Formula  Functional  Remark  Reversible work per unit area to separate the interface into two free surfaces [J/m^2]
Ga(010)/MoO2(010)  ML-r2SCAN+rVV10  this method failed a lab check  1.23
Al(001) on Si-ended Mo3Si(110) (A15 structure)  ML-r2SCAN+rVV10  this method failed a lab check  2.89
Pt(111) on Ti-ended Ti2SC(0001) (211 MAX structure)  ML-r2SCAN+rVV10  this method failed a lab check  5.92
Ca(111)/YVO4(110)  ML-r2SCAN+rVV10  this method failed a lab check  1.62
CuZn(110)/B-terminated ZrB2(0001)  ML-r2SCAN+rVV10  this method failed a lab check  3.77
Ta(110)/La2SiO5(−101)  ML-r2SCAN+rVV10  this method failed a lab check  1.53
TiN(001)/LiYF4(101)  ML-r2SCAN+rVV10  this method failed a lab check  0.71
Cd(0001) on BaO(001) (rock salt structure)  ML-r2SCAN+rVV10  this method failed a lab check  0.65
Fe(110)/MoSi2(001)  ML-r2SCAN+rVV10  this method failed a lab check  4.28
Fe(110)/LaGaO3(010)  ML-r2SCAN+rVV10  this method failed a lab check  2.73
Ir(111) on ReB2(11−20) (rhenium diboride structure)  ML-r2SCAN+rVV10  this method failed a lab check  5.39
Ru(0001) on LaGaO3(120) (orthorhombic perovskite structure)  ML-r2SCAN+rVV10  this method failed a lab check  1.67
Au(001)/Al-terminated Ti2AlC(0001)  ML-r2SCAN+rVV10  this method failed a lab check  3.21
Cu(001)/LaOCl(001)  ML-r2SCAN+rVV10  this method failed a lab check  0.49
Co(0001)/ThO2(110)  ML-r2SCAN+rVV10  this method failed a lab check  1.20
Rh(001) on LaOBr(001) (matlockite structure)  ML-r2SCAN+rVV10  this method failed a lab check  0.74
Y(0001)/Ti-terminated Ti2AlN(0001)  ML-r2SCAN+rVV10  this method failed a lab check  3.23
CuZn(110)/CoO-terminated PtCoO2(01−11)  ML-r2SCAN+rVV10  this method failed a lab check  2.31
Al(001) on AlF3(10−10) (rhombohedral trifluoride structure)  ML-r2SCAN+rVV10  this method failed a lab check  0.19
Cu(001) on ThO2(110) (fluorite structure)  ML-r2SCAN+rVV10  this method failed a lab check  1.06
Ru(0001)/TeO2(100)  ML-r2SCAN+rVV10  this method failed a lab check  1.41
Tl(0001)/MgWO4(010)  ML-r2SCAN+rVV10  this method failed a lab check  0.40
Ru(0001)/PbF2(111)  ML-r2SCAN+rVV10  this method failed a lab check  0.93
Pb(111)/CdF2(110)  ML-r2SCAN+rVV10  this method failed a lab check  0.71